Estimates, from a fitted model

Each compound, then its ML-estimated bandgap [electron volts]
Ni₃Au₂Br₁₂ is 1.2
CsZn₄Ga₅Te₁₂ is 1.7
Y₀.₅La₀.₅N is 1.5
MnAs0.03P0.97S3 is 2.9
K₂Al₂Sb₂S₉ is 2.4
ZnIn₂PbSe₅ is 1.8
BaIn2GeSe6 is 2.1
NaPm₂PrGa₄O₁₁ is 4.5
Sc₀.₈Dy₀.₂Se₂ is 0.73
Bi0.46Sb1.54Te3 is 0.17
AgGaSiS₄ is 3.4
BaGd₀.₁Er₁.₉CdO₅ is 4.0
TiFO is 1.5
MoO₂.₇S₀.₃ is 2.2
Na₁.₄K₀.₆O₂ is 3.0
Al₂FeS₄ is 1.9